Output of a DFT surrogate for real and hypothetical materials (not calculations)

Compound, Space group, Method, Result
Rb2H4TeS6, C2/c, ML-r²SCAN + spin-orbit coupling, spin splitting of the conduction band 0.0 meV
ZnInAlS4, I-4, ML-r²SCAN+rVV10 shifted to the HSE06 gap, threshold energy for direct absorption of 10 per micrometer 4.17 eV